Machine-learning estimates, not calculations

Task: estimate the ML-DFT-HSE06 result for an interstitial Na atom neighboring substitutional S in diamond (carbon) (remark: shallow levels aren't counted).
Answer: transition level below conduction band (+1/0) 1.71 eV

Task: estimate the estimated DFT-HSE06 result for As on Cd's site next to Nb on Cd's site in zinc-blende CdTe (space group F-43m).
Answer: binding energy (positive if they attract) (As_Cd(-1) + Nb_Cd(+1) → As_Cd–Nb_Cd(0)) 0.49 eV